Neural-network predictions for possibly hypothetical materials (not calculations):

formula	space group	functional	result
Zn3LaN3	I41/amd	ML-r2SCAN	cohesive energy 3.69 eV/atom
1T'-MoTe2(001) on zinc cyanamide (110)	-	ML-r2SCAN+rVV10	shortest distance across 3.10 Å
VIn5Pm	P-1	ML-r2SCAN	density 7.66 g/cm³
ZrGa3Ru	Im-3m	ML-r2SCAN	vibrational free energy (100 K) 24.7 meV/atom
Pt3Ti	Cmcm	ML-r2SCAN	permittivity at 633 nm (ε2) 36.6
CaNd2Ga2O7	Cc	ML-r2SCAN	vibrational free energy (298 K) 30 meV/atom
YAgGa3	I4mm	ML-r2SCAN	Debye temperature 288 K
V2NiGa	Immm	ML-r2SCAN	resistivity times mean free path along best axis 8.1 ×10⁻¹⁶ Ω m²
CaSnGe3O9	P-6c2	ML-r2SCAN	hydrostatic bulk modulus 104 GPa
SrSc2Zn4O8	P21	ML-r2SCAN	volume 13.0 Å³ per atom
Sc5Ir2Ga5	Immm	ML-r2SCAN	interband ε2 (0.5 eV) 51
Ti2GeFe	Pmma	ML-r2SCAN	cohesive energy 4.88 eV/atom
La4AsS3F3	P21/c	ML-r2SCAN shifted to the HSE06 gap	onset of direct absorption at 10 per μm 2.64 eV
Ti2Fe6Pd6PtRh3	C2/m	ML-r2SCAN	reflectance (550 nm) 61.2 %
Ba2Cu2SeSF2	P4mm	ML-r2SCAN + spin-orbit coupling	valence spin splitting 0.01 meV
SrCu2O2	I41/amd	ML-r2SCAN	vibrational free energy (600 K) -123 meV/atom